Properties predicted by machine learning for real and hypothetical materials:

## Be2SiO4 (R-3), neutral O vacancy, O-rich
ML-r²SCAN results
E_form: 6.84 eV

## Zn12ScHfTi4O7N11 (Pc)
ML-HSE results
predicted electronic band gap: 3.28 eV